Machine-learning estimates, not calculations

- ferroelectric orthorhombic HfO2, Nb at a Hf site paired with Y substituting for Hf: ML-estimated HSE06 defect-pair binding energy for Nb_Hf(-4) + Y_Hf(-1) → Nb_Hf–Y_Hf(-5) -0.4 eV